Machine-learning estimates, not calculations

We ran ML-estimated r²SCAN on interstitial zirconium diffusion in ZnTe (q=0) and found that its migration barrier is 1.36 eV.
We ran ML-r²SCAN on Na migration by the vacancy mechanism in MgO in Fm-3m (rock-salt, on Mg's site, paired with a vacancy of Mg, charge -3) and found that its migration barrier is 2 eV.
When Y migration by the interstitial mechanism in Cu2O in Pn-3m (cuprite, charge +3) is calculated with ML-r²SCAN, the migration barrier is 0.6 eV.
When interstitial zirconium diffusion in GaAs (q=+4) is calculated with ML-r²SCAN, the migration barrier is 2.09 eV.